Output of a DFT surrogate for materials that may not exist

ML-r2SCAN+rVV10 run on rhombohedral Ba₃Y₉Ni₈ [R3̄m, no. 166] finished: largest principal value of ωp = 2.5 eV
ML-r2SCAN meta-GGA run on tetragonal HfTi₅Fe₄Co₂Pt₆ [I4/mmm, no. 139] finished: largest principal value of ωp = 3.9 eV
ML-r2SCAN meta-GGA run on monoclinic Zn₁₁Zr₂Si₁₀ [C2/m, no. 12] finished: largest principal value of ωp = 3.3 eV
ML-r2SCAN meta-GGA run on trigonal Zr₆Fe₄Ni₅Pt₂ [P3̄m1, no. 164] finished: largest principal value of ωp = 2.6 eV